Estimates for ideal, clean interfaces

Crystal, Functional, Separation work [J/m2]
bcc Ta (110)/cubic V3Sb (100), ML-estimated r2SCAN+rVV10, 4.17